Surrogate-model predictions

Q: What does ML-r2SCAN give for Ta migration by the interstitial mechanism in Sc2O3 [Ia-3] (bixbyite, charge +3)?
A: The migration barrier is 2.16 eV.

Task: estimate the ML-estimated HSE06 result for the complex formed by a La-on-Hf substitution and a Re-on-Hf substitution (La(Hf)–Re(Hf)) in HfZrO4 [#7] (chemically ordered alloy) (remark: shallow levels aren't counted).
Answer: (3-/4-) CTL above the VBM 5.2 eV

Task: estimate the ML-predicted HSE06 result for the complex formed by a Ge-on-Ga substitution and a W-on-Ga substitution (Ge(Ga)–W(Ga)) in wurtzite GaN (remark: shallow levels aren't counted).
Answer: (+/0) CTL below the CBM 0.02 eV

Q: What does ML-predicted HSE06 give for the complex formed by a Sn-on-Si substitution and the Co interstitial (Sn(Si)–Co(i)) in 4H-SiC?
A: The binding energy E_b for Sn(Si)^{0} + Co(i)^{0} → (Sn(Si)–Co(i))^{0} (positive if bound) is 0.13 eV.

Task: estimate the estimated HSE06 result for the complex formed by an Ag-on-B substitution and a B-site vacancy (Ag(B)–V(B)) in zinc-blende BN.
Answer: binding energy E_b for Ag(B)^{2-} + V(B)^{2-} → (Ag(B)–V(B))^{4-} (positive if bound) -0.44 eV

Q: What does ML-predicted r2SCAN give for As migration by the vacancy mechanism in ZnTe [F-43m] (zinc-blende, on Te's site, paired with a vacancy of Te, charge +2)?
A: The migration barrier is 1.36 eV.

Task: estimate the estimated HSE06 result for the complex formed by a W-on-Ga substitution and the K interstitial (W(Ga)–K(i)) in zinc-blende GaAs [#216].
Answer: binding energy E_b for W(Ga)^{+} + K(i)^{+} → (W(Ga)–K(i))^{2+} (positive if bound) -0.08 eV

Q: What does surrogate HSE06 give for W on Ca's site next to interstitial K in CaF2 [Fm-3m]?
A: The binding energy E_b for W(Ca)^{2-} + K(i)^{0} → (W(Ca)–K(i))^{2-} (positive if bound) is 2.19 eV.

Task: estimate the ML-r2SCAN result for migration of the Ge(Ni)–V(Ni) pair in orthorhombic NiSi.
Answer: migration barrier 2.39 eV

Task: estimate the ML-predicted HSE06 result for the complex formed by substitutional Au and substitutional Au (Au(Si)–Au(Si)) in Si-I.
Answer: binding energy E_b for Au(Si)^{-} + Au(Si)^{0} → (Au(Si)–Au(Si))^{-} (positive if bound) 1.57 eV

Q: What does ML-HSE06 give for vanadium interstitial migration in rhombohedral LaAlO3 (+3 charge state)?
A: The migration barrier is 1.64 eV.

Task: estimate the ML-predicted r2SCAN result for Sr migration by the interstitial mechanism in InGaZnO4 [P2/m] (ordered crystalline, charge +2).
Answer: migration barrier 1.35 eV

Task: estimate the ML-estimated HSE06 result for migration of the La(Mg)–V(Mg) pair in rock-salt MgO (-1 charge state).
Answer: migration barrier 3.08 eV

Q: What does ML-estimated HSE06 give for the complex formed by a Sn-on-Si substitution and a Sn-on-Si substitution (Sn(Si)–Sn(Si)) in β-Si3N4?
A: The binding energy E_b for Sn(Si)^{2-} + Sn(Si)^{2-} → (Sn(Si)–Sn(Si))^{4-} (positive if bound) is -1.24 eV.

Task: estimate the surrogate HSE06 result for the complex formed by an As-on-O substitution and a Sn-on-Hf substitution (As(O)–Sn(Hf)) in o-HfO2 [#29] (remark: shallow levels aren't counted).
Answer: (3+/+) CTL above the VBM 2.15 eV

Task: estimate the estimated HSE06 result for the complex formed by a Li-on-Al substitution and a Sn-on-Al substitution (Li(Al)–Sn(Al)) in theta-Al2O3 (remark: shallow levels aren't counted).
Answer: (2+/+) CTL above the VBM 0.06 eV

Q: What does surrogate HSE06 give for the complex formed by an In-on-Al substitution and a Mn-on-Al substitution (In(Al)–Mn(Al)) in wurtzite AlN?
A: The binding energy E_b for Fermi energy at mid-gap (positive if bound) is -0.02 eV.

Task: estimate the estimated r2SCAN result for Mo interstitial migration in ordered zinc-blende InGaAs2 (+1 charge state).
Answer: migration barrier 0.66 eV

Task: estimate the ML-estimated HSE06 result for Be on C's site next to interstitial Cu in C [Fd-3m].
Answer: binding energy E_b for Be(C)^{2-} + Cu(i)^{+} → (Be(C)–Cu(i))^{-} (positive if bound) 3.87 eV

Q: What does ML-HSE06 give for Se on O's site next to Y on Zr's site in monoclinic ZrO2 [P21/c] (remark: shallow levels aren't counted)?
A: The (5+/3+) CTL below the CBM is 4.76 eV.

Task: estimate the ML-estimated HSE06 result for the complex formed by an In-on-Sr substitution and antisite Ti on the O sublattice (In(Sr)–Ti(O)) in tetragonal SrTiO3.
Answer: binding energy E_b for In(Sr)^{+} + Ti(O)^{0} → (In(Sr)–Ti(O))^{+} (positive if bound) 0.96 eV

Task: estimate the ML-estimated HSE06 result for S on Zn's site next to Sc on Zn's site in zinc-blende ZnS [F-43m].
Answer: binding energy E_b for S(Zn)^{-} + Sc(Zn)^{+} → (S(Zn)–Sc(Zn))^{0} (positive if bound) 0.87 eV

Task: estimate the ML-r2SCAN result for Ge migration by the interstitial mechanism in GaP [F-43m] (zinc-blende, charge +4).
Answer: migration barrier 1.86 eV

Q: What does ML-estimated r2SCAN give for migration of the C(P)–V(P) pair in zinc-blende InP (-2 charge state)?
A: The migration barrier is 2.17 eV.